# Machine-learning estimates for possibly hypothetical materials

When Hf-Zr-Al-O-N glass (cation ratio Hf:Zr:Al = 44:39:17, N/(N+O) = 0.17) is calculated with ML-r2SCAN (remark: a learned potential made the glass), the static dielectric constant is 21.3. When ZnGeInOx glass (Zn:Ge:In = 62:32:6) is calculated with ML-r2SCAN (remark: a learned potential made the glass), the static dielectric constant is 11.5.